Estimates, from a fitted model

compound | ML-estimated total thermal conductivity [W/(m K)]
TmMg2Bi2: 3.2
Sc0.51Zr0.49F3.5: 4.7
BaSn0.8Sb0.2O3 (space group Pm-3m): 4.9
Ca5Ga2Sb6: 1.4
K2Fe4CoSi4O16: 3.2
Sr3As2: 1.5
Ca2.95Fe0.05Al2Si3O12H0.28: 6.0
KGe2BiTe4: 0.59
Rb2Tl8Se13: 0.36
AlBiSBr2: 0.69
Sm3Fe5O12: 4.8
La4C2NiBr3: 1.8
ScAlNi: 20
AlNiSeO: 9
Zr0.99Ti0.01ClO0.43: 2.2
Ca4ZnSiHg3O10: 1.3
Zn3Lu2Ge3O12: 4.2
Yb0.01Y1.99O3: 11
Ba(FeO3)4: 2.8
Zr3Co3Se4: 5.0
Li2Sn2SeS3: 1.8
Ca4.89La0.11As3H12F: 1.9
NaLaTi2Ge0.2O5.8: 2.1
SmTi2HO6: 2.0
Na3Hf2P5S18: 1.1
CsNO2F2: 0.9
Ti0.4Zr0.6CoSb: 12
PbS0.16O0.84: 1.7
Gd2.96Pb0.04Fe5O12: 4.4
Cu3NbS3.79Se0.21: 3.5
K6BeIn4SnAs8: 1.1
Nb2PtSe6 (space group C2/m): 4.8